{"compound": "Fm-3m CaSe(100) on P63/mmc InGaO3(11-20)", "method": "ML-r2SCAN+rVV10 with HSE06 band edges", "valence offset (film less substrate) [eV]": 2.01}
{"compound": "glassy BN:H (49 at.% B, 21 at.% N and 30 at.% H, mass density 2.226 g cm⁻³)", "method": "ML-r2SCAN+rVV10", "remark": "a learned potential made the glass", "formation energy [eV/atom]": -0.31}
{"compound": "glassy Fe3Mg2B5", "method": "ML-r²SCAN", "remark": "a learned potential made the glass", "density [g/cm³]": 4.57}
{"compound": "TiTaSnC", "space_group": "P-6m2", "system": "neutral Sn vacancy (V_Sn), Sn-rich limit", "method": "ML-r²SCAN", "defect formation energy [eV]": 1.27}
{"compound": "Ta18Ti3Ge4Ir3Pt4", "space_group": "P63/mmc", "method": "ML-r²SCAN", "plasma frequency [eV]": 2.07}
{"compound": "Pmc21 ScAlN2(100) [wurtzite (11-20)] on I-42d ZnGeP2(100)", "method": "ML-r2SCAN+rVV10 with HSE06 band edges", "valence offset (film less substrate) [eV]": -1.45}
{"compound": "amorphous SiO2/HfO2 with an oxide layer of 50% Bi and 50% Ce", "method": "ML-r²SCAN", "remark": "a learned potential made the glass; this method failed a lab check; the HfO2 is largely crystalline", "threshold shift [V]": -0.590}
{"compound": "Ti3Ge2Pt4O18", "space_group": "Pnma", "method": "ML-r²SCAN", "mean electron mass [m_e]": 1.60}